# Surrogate-model predictions for known or invented materials (not simulated directly)

Calculations on the (10-11) surface of Fe6NiP4 (iron nickel phosphide) (space group P-6m2, No. 187) with ML-r²SCAN yield a work function of 4.44 eV.

Calculations on the FeNi(100) [P4/mmm]/Te(10-10) [P3121] interface with ML-r2SCAN+rVV10 with HSE06 band edges (remark: this method failed a lab check) yield a Schottky barrier height for electrons of 0.25 eV.

With an ML model of a learned potential, we obtain for amorphous Si39Sb25Te36 a ρ of 4.75 g/cm^3.

With ML-r²SCAN, we obtain for the Ti-Co-Cu-Sn compound TiCoCuSn (space group F-43m, No. 216) an estimated Eg of 0.00 eV.